Surrogate-model predictions

1. MgO [Fm-3m], 1NN complex of the Al-on-Mg substitution with one N atom in an interstitial position: ML-HSE06 (remark: shallow levels aren't counted) +1/0 level relative to the VBM 2.56 eV
2. HfSiO4 [I41/amd], nearest-neighbour configuration of the Na interstitial and an interstitial Cu atom: estimated HSE06 binding energy (positive if they attract) (Cu_i(+2) + Na_i(+1) → Cu_i–Na_i(+3)) -0.61 eV
3. beta-Ga2O3, N_O-O_i pair: surrogate HSE06 binding energy (Fermi level at mid-gap) 0.78 eV
4. ZrO2, C_Zr-V_Zr pair carrying total charge -4, monoclinic: ML-estimated HSE06 diffusion barrier 3.98 eV
5. 3C-SiC, N on the C sublattice in the first coordination shell of F at an interstitial site: ML-estimated HSE06 fixed-charge binding energy (q = +2) -0.24 eV
6. Ge-I, Al_Ge-In_Ge complex: ML-predicted HSE06 binding energy, neutral complex from neutral partners -0.12 eV
7. wurtzite BeO, nearest-neighbor pair of a fluorine atom at an interstitial site and a cobalt interstitial: ML-estimated HSE06 binding energy (positive if they attract) (Co_i(-1) + F_i(-3) → Co_i–F_i(-4)) 0.38 eV
8. bulk hexagonal BN, interstitial Se atoms with charge 0: ML-predicted HSE06 migration energy 0.15 eV
9. tungstenite (WS₂) [No. 194], complex formed by gallium substituting for tungsten and a vanadium interstitial defect: ML-HSE06 binding energy (positive if bound) for Ga_W²⁻ + vanadiumᵢ²⁺ ⇌ (Ga_W-vanadiumᵢ)⁰ 2.38 eV
10. La2O3, P(i), q = +1, hexagonal: ML-HSE06 migration enthalpy 1.34 eV
11. wurtzite ZnO, Ti(i) with charge +4: ML-HSE06 migration barrier 1.61 eV
12. diamond, Be_C substitutional defect and the Mn interstitial on neighbouring sites: ML-estimated HSE06 (remark: shallow levels aren't counted) energy of the +2/+1 transition above the valence band top 0.28 eV